Learned estimates of DFT results for materials that may not exist.

Ir1 Li2 O6 Pt1 (space group P2$_{1}$/c, No. 14) | ML-HSE06 | predicted E$_{g}$: 1.07 eV
K1 Nb1 O6 Te1 (space group P-31c, No. 163) | ML-HSE06 | predicted E$_{g}$: 3.78 eV
B3 Ca5 F1 O9 (space group Cm, No. 8) | ML-HSE06 | predicted E$_{g}$: 6.27 eV
PdS2 (space group P-1) | ML-HSE06 | predicted E$_{g}$: 1.25 eV
Br12 In1 K9 Rh2 (space group P2$_{1}$2$_{1}$2$_{1}$, No. 19) | ML-HSE06 | predicted E$_{g}$: 2.18 eV
As2 Ba1 Sr2 (space group Pma2, No. 28) | ML-HSE06 | predicted E$_{g}$: 1.64 eV
strontium indium oxide (space group P2$_{1}$/c, No. 14) | ML-HSE06 | predicted E$_{g}$: 2.74 eV
H6 In1 O12 P3 (space group R3c, No. 161) | ML-HSE06 | predicted E$_{g}$: 6.78 eV
K3Ca2NpO6 (space group C2/m) | an ML model of an optimally tuned hybrid with spin-orbit coupling | predicted E$_{g}$: 4.11 eV
Mn5 O22 P6 (space group P2$_{1}$/c, No. 14) | ML-HSE06 | predicted E$_{g}$: 0.65 eV
tristrontium diphosphide (space group I-42d, No. 122) | ML-HSE06 | predicted E$_{g}$: 1.79 eV
Be2 Cd1 Te3 (space group Fdd2, No. 43) | ML-HSE06 | predicted E$_{g}$: 2.74 eV
Ca1 Ge3 Se4 (space group Pm, No. 6) | ML-DD-RSH-CAM with spin-orbit coupling | predicted E$_{g}$: 0.92 eV
Ga1 Li1 Se4 Sn1 (space group I-4, No. 82) | ML-HSE06 | predicted E$_{g}$: 2.55 eV
C19 Si14 Zr1 (space group C2, No. 5) | ML-DD-r²SCANH with spin-orbit coupling | predicted E$_{g}$: 2.23 eV
RbSeH·H$_{2}$O (space group Cmc2$_{1}$, No. 36) | ML-HSE06 | predicted E$_{g}$: 4.16 eV